Q: What does ML-DFT (r2SCAN) give for the Br2Ra (011) surface [#61]?
A: The ionization potential (IP) is 6.72 eV.